# ML estimates for real and hypothetical materials

With ML-r²SCAN, we obtain for Fe₄In₂N (space group I4/mmm) an interband ε2 (1.25 eV) of 26.3.
Calculations on Zr₃Zn₆GaSn₂Ir₁₂ (space group P4/mmm) with ML-r²SCAN yield an interband ε2 (1.25 eV) of 26.6.
With ML-r2SCAN+rVV10, we obtain for Sr₂Pt₂Bi (space group Immm) an interband ε2 (1.25 eV) of 12.4.
Calculations on Sc₃Ni₃Ga (space group Cmcm) with ML-r²SCAN yield an interband ε2 (1.25 eV) of 25.9.
With ML-r²SCAN, we obtain for Cr3AlMn4 (space group Pmmm) an interband ε2 (1.25 eV) of 17.0.
With ML-r²SCAN, we obtain for TiCuSb2 (space group P4/nmm) an interband ε2 (1.25 eV) of 28.3.
With ML-r²SCAN, we obtain for Zr₅C₄ (space group R3̄m) an interband ε2 (1.25 eV) of 20.3.
Calculations on Ba₃Cu₂Ga₉ (space group Immm) with ML-r²SCAN yield an interband ε2 (1.25 eV) of 32.1.
With ML-r²SCAN, we obtain for Zn₇Ag (space group I4/mmm) an interband ε2 (1.25 eV) of 27.5.
Calculations on Hf₃ThScAs₂P₂ (space group Cm) with ML-r²SCAN yield an interband ε2 (1.25 eV) of 21.8.
Calculations on Mg₃Pd₇Si₄ (space group C2/m) with ML-r²SCAN yield an interband ε2 (1.25 eV) of 31.7.
Calculations on Sm₅RhPd₂ (space group Pbam) with ML-r²SCAN yield an interband ε2 (1.25 eV) of 28.5.
With ML-r²SCAN, we obtain for Pt₇ZnSi₂ (space group Cmmm) an interband ε2 (1.25 eV) of 36.4.
With ML-r²SCAN, we obtain for TaCr₂Mn₃ (space group P4/mmm) an interband ε2 (1.25 eV) of 21.1.
Calculations on Dy3Hf10V3N7 (space group Ama2) with ML-r²SCAN yield an interband ε2 (1.25 eV) of 25.8.
Calculations on BaTiRhP2 (space group I-4m2) with ML-r²SCAN yield an interband ε2 (1.25 eV) of 12.3.